Surrogate-model predictions

ML-r²SCAN+rVV10 run on tetragonal WSi₂(110)/monoclinic Ir₄Si₅(001) interface finished: work of separation = 3.49 J/m²
ML-r²SCAN+rVV10 run on hexagonal ZrTe(101̄0)/cubic YH₂(111) interface finished: work of separation = 0.98 J/m²